Estimates for ideal, clean interfaces

ML-predicted r²SCAN+rVV10 gives orthorhombic Ag<sub>3</sub>Sn (100) on trigonal MgO<sub>2</sub>H<sub>2</sub> (0001) (remark: this method failed a lab check: work of separation) a work of separation of 0.37 J/m². ML-predicted r²SCAN+rVV10 gives rhombohedral Sb<sub>2</sub>TeSe<sub>2</sub> (0001) on trigonal Pr<sub>2</sub>O<sub>2</sub>S (0001) a work of separation of 0.47 J/m². ML-predicted r²SCAN+rVV10 gives L12 ThRh<sub>3</sub> (100) on tetragonal CdGeAs<sub>2</sub> (110) (remark: this method failed a lab check: work of separation) a work of separation of 3.66 J/m². ML-predicted r²SCAN+rVV10 predicts that Pm-3m TiTc(111) on Fm-3m ThN(100) has a work of separation of 3.41 J/m². ML-predicted r²SCAN+rVV10 predicts that cubic SrHg (110) on orthorhombic RuB<sub>2</sub> (001) has a work of separation of 2.25 J/m². ML-predicted r²SCAN+rVV10 predicts that Pm-3n Nb3Sn(100) on P6/mmm CoSn(10-10) has a work of separation of 3.61 J/m². ML-predicted r²SCAN+rVV10 predicts that tetragonal NbP (001) on cubic Ca<sub>3</sub>BiN (100) (remark: this method failed a lab check: work of separation) has a work of separation of 2.01 J/m². ML-predicted r²SCAN+rVV10 predicts that orthorhombic antiperovskite Sr<sub>3</sub>SiO (010) on monoclinic Ta<sub>2</sub>O<sub>5</sub> (111) has a work of separation of 2.13 J/m².